Properties predicted by machine learning (not first-principles results).

Compound; Symmetry; Case; Method; Remark; Result
Hf(P2S6)2; I41/a; P on S's site, in the growth that favours it most; ML-r2SCAN+rVV10 with HSE06 band edges; further charges may be stable; formation energy with the Fermi level at midgap 1.91 eV
TeO2; P212121; F on Te's site, in the growth that favours it most; ML-r2SCAN with HSE06 band edges; further charges may be stable; formation energy with the Fermi level at midgap 2.30 eV
indium(III) phosphide; F-43m, cubic; substitutional Mg on the In site; an ML model of the study of a defect (r2SCAN, against HSE06's band edges); further charges may be stable; formation energy of the defect with the Fermi level at mid-gap, under growth conditions that favour it 0.47 eV
Cd4S2SeTe; I-4, tetragonal; Te on the Se site, in the growth limit that most favours this defect; ML-r2SCAN+rVV10 with HSE06 band edges; further charges may be stable; formation energy with the Fermi level at midgap 0.02 eV
BaAgSeF; P4/nmm; La on Ba's site, in the growth that favours it most; ML-r2SCAN with HSE06 band edges; further charges may be stable; formation energy with the Fermi level at midgap 0.27 eV
Na4O5U; I4/m, tetragonal; substitutional Mg on the Na site, in the growth limit that most favours this defect; ML-r2SCAN with HSE06 band edges; further charges may be stable; formation energy with the Fermi level at midgap -0.20 eV
Ga2O8Si2Sr feldspar; -; substitutional Li on the Sr site, in the growth limit that most favours this defect; ML-r2SCAN with HSE06 band edges; further charges may be stable; formation energy with the Fermi level at midgap 1.40 eV
BaLi4P2; R-3m, rhombohedral; P interstitial, in the growth limit that most favours this defect; ML-r2SCAN with HSE06 band edges; further charges may be stable; formation energy with the Fermi level at midgap 1.63 eV
NdPS; Pnma, orthorhombic; substitutional N on the S site, in the growth limit that most favours this defect; ML-r2SCAN with HSE06 band edges; further charges may be stable; formation energy with the Fermi level at midgap 2.55 eV
cesium scandium molybdate; P-3m1, trigonal; substitutional Ba on the Cs site, in the growth limit that most favours this defect; ML-r2SCAN with HSE06 band edges; further charges may be stable; formation energy with the Fermi level at midgap -0.29 eV
Ag2PO3F; C2/c; Pr on Ag's site, in the growth that favours it most; ML-r2SCAN with HSE06 band edges; further charges may be stable; formation energy with the Fermi level at midgap 2.80 eV
CaO12P3SbTi; R3c, rhombohedral; substitutional Ga on the P site, in the growth limit that most favours this defect; ML-r2SCAN with HSE06 band edges; further charges may be stable; formation energy with the Fermi level at midgap 2.05 eV